ML-r2SCAN+rVV10 predicts that rhombohedral silver protactinium lanthanum sulfide AgPaLa$_2$S$_6$ (space group R3) has a predicted smallest valence-to-conduction band separation at the same k-point of 1.86 eV.
ML-r2SCAN+rVV10 predicts that monoclinic Rb$_2$PbGeCl$_6$ (space group C2/m) has a predicted smallest valence-to-conduction band separation at the same k-point of 2.03 eV.
ML-HSE06 hybrid DFT gives monoclinic ZrGd2GeS3O8 (space group C2) a predicted smallest valence-to-conduction band separation at the same k-point of 3.41 eV.
ML-HSEsol predicts that monoclinic zinc aluminum selenide Zn$_2$Al$_2$Se$_5$ (space group Cc) has a predicted smallest valence-to-conduction band separation at the same k-point of 2.72 eV.